Machine-learning estimates, not calculations

{"formula": "cubic ZrMo2(111) on top of tetragonal TiSb2(112)", "xc": "surrogate r²SCAN+rVV10", "work of interfacial separation [J/m²]": 3.98}
{"formula": "tetragonal TiAl3(001) on top of tetragonal MgSiAs2(001)", "xc": "surrogate r²SCAN+rVV10", "remark": "this method failed a lab check: work of separation", "work of interfacial separation [J/m²]": 2.25}